Surrogate-model predictions

Q: What does estimated r2SCAN+rVV10 give for a cubic Laves phase YPt$_{2}$(110)/cubic Nb$_{3}$Pt(110) stack?
A: The work of separation is 4.81 J/m².

Q: What does estimated r2SCAN+rVV10 give for a bcc Na(110)/monoclinic MgWO$_{4}$(110) stack (remark: this method failed a lab check: work of separation)?
A: The work of separation is 0.98 J/m².

Q: What does estimated r2SCAN+rVV10 give for R-3m LiPb(10-11) on Fm-3m ScB12(110)?
A: The work of separation is 2.34 J/m².

Q: What does estimated r2SCAN+rVV10 give for an α-Al(100)/tetragonal TaO$_{2}$(101) stack?
A: The work of separation is 1.81 J/m².

Q: What does estimated r2SCAN+rVV10 give for a tetragonal Hf$_{2}$Si(101)/cubic ThN(100) stack?
A: The work of separation is 2.26 J/m².

Task: estimate the estimated r2SCAN+rVV10 result for a tetragonal NbAs(001)/orthorhombic BaSiO$_{3}$(001) stack (remark: this method failed a lab check: work of separation).
Answer: work of separation 0.97 J/m²

Q: What does estimated r2SCAN+rVV10 give for a hexagonal Co(10-11)/D022 NbGa$_{3}$(001) stack?
A: The work of separation is 3.71 J/m².

Task: estimate the estimated r2SCAN+rVV10 result for a cubic Laves phase HfMo$_{2}$(100)/hexagonal AuSn(0001) stack.
Answer: work of separation 3.83 J/m²

Q: What does estimated r2SCAN+rVV10 give for P6/mmm TaB2(10-12) on P3121 BaZnO2(01-12) (remark: this method failed a lab check: work of separation)?
A: The work of separation is 1.91 J/m².

Task: estimate the estimated r2SCAN+rVV10 result for Pm-3m ScPd3(111) on Fm-3m Ac(100).
Answer: work of separation 2.71 J/m²

Q: What does estimated r2SCAN+rVV10 give for a tetragonal Zr$_{5}$Te$_{4}$(110)/tetragonal TiAl$_{3}$(001) stack?
A: The work of separation is 1.91 J/m².

Task: estimate the estimated r2SCAN+rVV10 result for an α-Th(111)/trigonal Hf$_{2}$N$_{2}$S(0001) stack (remark: this method failed a lab check: work of separation).
Answer: work of separation 2.73 J/m²

Task: estimate the estimated r2SCAN+rVV10 result for a pyrite-type PdSb$_{2}$(110)/hexagonal Ru(0001) stack.
Answer: work of separation 2.86 J/m²

Task: estimate the estimated r2SCAN+rVV10 result for the interface between Zn(0001) and rock salt-structured HfC(001) (remark: this method has passed no lab check, and failed one on pairs that react).
Answer: work of separation 1.84 J/m²

Q: What does estimated r2SCAN+rVV10 give for a rhombohedral NaNO$_{3}$(11-20)/orthorhombic Ag$_{2}$SeO$_{4}$(001) stack?
A: The work of separation is 0.52 J/m².

Q: What does estimated r2SCAN+rVV10 give for a cubic K$_{2}$SnCl$_{6}$(110)/cubic Ge(110) stack?
A: The work of separation is 0.67 J/m².

Q: What does estimated r2SCAN+rVV10 give for Fm-3m Al(111) on I-42d AgGaSe2(110) (remark: this method failed a lab check: work of separation)?
A: The work of separation is 0.8 J/m².

Q: What does estimated r2SCAN+rVV10 give for a hexagonal MoS$_{2}$(0001)/monoclinic LaTaO$_{4}$(001) stack?
A: The work of separation is 0.41 J/m².

Task: estimate the estimated r2SCAN+rVV10 result for P63/mmc Ti2AlN(10-10) on Cmcm InVO4(010) (remark: this method failed a lab check: work of separation).
Answer: work of separation 1.88 J/m²

Q: What does estimated r2SCAN+rVV10 give for a cubic SrO(100)/tetragonal HgCdTe$_{2}$(100) [zincblende (110)] stack?
A: The work of separation is 0.43 J/m².

Q: What does estimated r2SCAN+rVV10 give for P21212 Pd7Se4(010) on I4/mcm W5Si3(101)?
A: The work of separation is 3.17 J/m².

Q: What does estimated r2SCAN+rVV10 give for I4/mcm TiSb2(101) on P4/mbm Nb3B2(110)?
A: The work of separation is 3.42 J/m².

Q: What does estimated r2SCAN+rVV10 give for a hexagonal BeO(10-10)/orthorhombic BiInO$_{3}$(110) stack?
A: The work of separation is 0.9 J/m².

Task: estimate the estimated r2SCAN+rVV10 result for an orthorhombic Cu$_{2}$CdGeS$_{4}$(010)/rhombohedral SbI$_{3}$(0001) stack.
Answer: work of separation 0.25 J/m²

Task: estimate the estimated r2SCAN+rVV10 result for a CrB-type NiB(010)/cubic SrS(100) stack (remark: this method failed a lab check: work of separation).
Answer: work of separation 1.01 J/m²

Q: What does estimated r2SCAN+rVV10 give for a tetragonal SrWO$_{4}$(001)/cubic ZnS(100) stack?
A: The work of separation is 0.85 J/m².

Task: estimate the estimated r2SCAN+rVV10 result for Ccce AuSn4(110) on I4/mmm Ba3In2O6(001) (remark: this method failed a lab check: work of separation).
Answer: work of separation 0.91 J/m²

Q: What does estimated r2SCAN+rVV10 give for a tetragonal Bi$_{2}$O$_{2}$Te(101)/rhombohedral YOF(0001) stack?
A: The work of separation is 0.31 J/m².

Task: estimate the estimated r2SCAN+rVV10 result for a tetragonal ZrH$_{2}$(101)/tetragonal NbP(103) stack.
Answer: work of separation 2.51 J/m²

Q: What does estimated r2SCAN+rVV10 give for a kagome CoSn(0001)/cubic InSb(111)A stack (remark: this method failed a lab check: work of separation)?
A: The work of separation is 2.37 J/m².

Q: What does estimated r2SCAN+rVV10 give for an orthorhombic Cu$_{2}$GeTe$_{3}$(121)/foordite SnNb$_{2}$O$_{6}$(100) stack (remark: this method failed a lab check: work of separation)?
A: The work of separation is 0.45 J/m².

Q: What does estimated r2SCAN+rVV10 give for a cubic MgAg(111)/fluorite-type PrH$_{2}$(111) stack?
A: The work of separation is 1.3 J/m².